Estimates for ideal, clean interfaces

ML-estimated r2SCAN+rVV10 gives Zn (0001)/VSi-terminated V₃Si (001) (A15 structure) (remark: this method has passed no lab check, and failed one on pairs that react) a work of separation W_sep of 2.75 J/m².
ML-estimated r2SCAN+rVV10 predicts that hexagonal Cd (101̄1) on a tetragonal SrS₂ (001) substrate (remark: this method failed a lab check: work of separation) has a work of separation W_sep of 1.44 J/m².
ML-estimated r2SCAN+rVV10 gives hexagonal V₂AlC (0001) on a tetragonal FeGa₃ (111) substrate (remark: this method failed a lab check: work of separation) a work of separation W_sep of 3.93 J/m².
ML-estimated r2SCAN+rVV10 gives trigonal Ta₂C (0001) on a tetragonal TiGa₃ (112) substrate a work of separation W_sep of 4.13 J/m².
ML-estimated r2SCAN+rVV10 gives Pnma LaGaO3(110) on R-3 La4Ti3O12(0001) a work of separation W_sep of 1.49 J/m².
ML-estimated r2SCAN+rVV10 predicts that R-3m SrCN2(01-12) on Pnma Bi2S3(100) has a work of separation W_sep of 0.46 J/m².
ML-estimated r2SCAN+rVV10 gives body-centered cubic V (100) on a cubic Mo₃Si (100) substrate a work of separation W_sep of 5.17 J/m².
ML-estimated r2SCAN+rVV10 gives hexagonal Zr₅Al₃C (101̄0) on a hexagonal PtSn (101̄0) substrate a work of separation W_sep of 2.69 J/m².
ML-estimated r2SCAN+rVV10 gives cubic HfRu (100) on a hexagonal AuSn (101̄1) substrate a work of separation W_sep of 3.93 J/m².
ML-estimated r2SCAN+rVV10 predicts that I-42d AgGaSe2(101) on P3m1 CuScS2(11-20) has a work of separation W_sep of 0.7 J/m².
ML-estimated r2SCAN+rVV10 predicts that Fddd TiSi2(010) on P6/mmm VB2(10-11) has a work of separation W_sep of 2.79 J/m².
ML-estimated r2SCAN+rVV10 gives orthorhombic Ca₃SiO (100) on a cubic MgSe₂ (110) substrate a work of separation W_sep of 2.37 J/m².